Formula; Space group; Method; Result
Fe5Zn4Sn2; C2/m; ML-r²SCAN; ω_p 3.68 eV
Au5K5F; #12; ML-r2SCAN+rVV10; ω_p 2.37 eV
Ca3AgP4Pd3Pt9; #99; ML-r²SCAN; ω_p 3.53 eV
La6Co6Cu2Sn; P6/mmm; ML-r²SCAN; ω_p 1.90 eV
Co7Hf; #123; ML-r²SCAN; ω_p 3.81 eV
TlNiO3; #167; ML-r2SCAN+U; ω_p 2.89 eV
TaSi9Ir2; #123; ML-r²SCAN; ω_p 3.58 eV
Ta5P6; #193; an ML model of the bands' velocities (r2SCAN, with PBEsol's spin-orbit correction); intraband plasma energy at the r2SCAN level 2.70 eV
Er2In9AgAs4Pt6; #123; ML-r²SCAN; ω_p 4.13 eV
YO; Fm-3m; ML-r2SCAN+rVV10; ω_p 6.74 eV
Pt3AuBa2Ge4; #115; ML-r²SCAN; ω_p 4.25 eV
MgNi4Ca; #216; ML-r²SCAN; ω_p 3.64 eV
Pd6Nb7; #166; ML-r²SCAN; ω_p 2.73 eV
Ir2Sr2O7; #74; ML-r²SCAN; ω_p 1.62 eV
PdCu3Zn2Sr9; #157; ML-r²SCAN; ω_p 2.12 eV
Al31ZnIr32; #229; ML-r²SCAN; ω_p 3.98 eV
GaRu5Nb2B2; #127; ML-r²SCAN; ω_p 3.14 eV
Ba2AuP3In4; #44; ML-r²SCAN; ω_p 2.47 eV
La2SnNi6Al7Si2; Cmmm; ML-r²SCAN; intraband plasma energy at the r2SCAN level 4.02 eV
MgBeSi; F-43m; ML-r²SCAN; ω_p 1.84 eV
AuW16RhSr2N3; #113; ML-r²SCAN; ω_p 3.09 eV
Co2Ag3Pd23S19; Fmm2; ML-r²SCAN; ω_p 1.54 eV
TeRhAl; #62; ML-r²SCAN; ω_p 2.48 eV
RhRuMnTi; #216; ML-r²SCAN; ω_p 3.64 eV
GaIn8Mg2; #71; ML-r²SCAN; ω_p 6.58 eV
SnNi8Sc3; #160; ML-r²SCAN; ω_p 2.46 eV
Ge2AsSe2; #160; ML-r2SCAN+rVV10; ω_p 3.59 eV
Ca4VFeP2; P4/mmm; ML-r²SCAN; ω_p 1.54 eV
Cu2MoCr; #25; ML-r²SCAN; ω_p 4.01 eV
Pt2GeBi3; #6; ML-r2SCAN+rVV10; ω_p 4.42 eV
ZrMnGe2; P4/nmm; ML-r²SCAN; ω_p 2.51 eV
Sc2HfAl; P4/mmm; ML-r²SCAN; ω_p 3.31 eV